Estimates, from a fitted model

ML-estimated E_g [eV]:
Cd3S2Cl2: 2.91
NiMo0.9W0.1O4: 1.90
CsAsS₂: 2.63
Na2Sn3As8Se22: 1.47
BaAl₀.₁₂In₁.₈₈As₂: 0.46
Ge₀.₉₉Nb₀.₀₁Br₄: 3.69
Ni(SmS₂)₂: 1.28
C₀.₀₂B₀.₉₈N: 5.97
Rb₃Ga₀.₉In₀.₁P₂: 1.37
FeP₂Br₀.₄N₀.₆O₇: 2.50
NaScTe1.79Se0.21: 1.33
Na₃TeBrO₄: 3.79
Pr₂CdO₄: 3.52
Ta₀.₂₅Sb₀.₇₅Se₂: 0.88
Ce3TiO8: 2.94
cubic Cu₃NbS₂.₆₉Se₁.₃₁ (space group P4̄3m): 2.33
Cs2Ba2GeP6O20: 6.42
CsBa2Nb3F0.01O9.99: 3.28
Zn2Y0.99Ho0.01GaTe5: 1.04
Cd₄Al₆SeO₁₂: 4.06
FeMnO₃: 1.51
Br₀.₉₄Cl₀.₀₆: 2.04
Mg0.8Zn0.2WO4 (space group P2/c): 4.07
Sr₂Mn₀.₂Ba₀.₈Ge₂S₆O: 2.85